{"formula": "H4Si3O4", "sg": "P21/c", "xc": "ML-HSE06 with spin-orbit coupling where it matters, over all directions", "effective mass of electrons [m0]": 1.23}